Estimates, from a fitted model

Importantly, the ML-estimated band gap of GeSe₀.₉₅Te₀.₀₅ is 1.16 eV.
% K₃NaSn₃Te₀.₁Se₇.₉: ML-estimated band gap energy = 2.1 electronvolts
Similarly, the ML-estimated E_g of In₂Hg₀.₉Cd₀.₁Se₄ is 1.67 electron volts.
Here, Nd2CoIrO6 has an ML-estimated bandgap of 0.12 electron-volts.